Estimates from a network trained on simulations for known or invented materials.

When amorphous Al64La16Sc14Si6 oxide is calculated with ML-DFT (r2SCAN) (remark: a learned potential made the glass), the estimated electronic gap counting tail states is 4.21 eV.